Task: estimate the ML-r²SCAN result for RhTiNiAg in P4mm, No. 99.
Answer: mean sound speed 2.76 km/s